Estimates, from a fitted model

ML-estimated atomic volume Ω [Å³]
potassium molybdenum oxide KMo2O6 = 15.24
cesium gallium zirconium oxide Cs2Ga2Zr3O10 [C2] = 15.33
dysprosium samarium vanadium oxide DySmV2O8 = 13.76
Mn3K4P4O15 = 14.28
ZnAs2H2F14 = 12.26
samarium calcium palladium oxide Sm2CaPdO5 = 13.44
RbAl2Cu7Se7 = 20.7
sodium silver indium phosphide Na2AgInP2 = 22.2
Cr0.01Ge0.99Te = 27.2
PtCN2S = 15.96
Cu3K5I2Cl6 = 28.4
BaCo2As1.6V0.4Te8 = 28.1
rhenium tantalum oxide ReTa2O7 = 11.88
Ga2P2O7 = 13.10
Ag2SeS4 = 22.4
Ta3KS2O12 = 14.58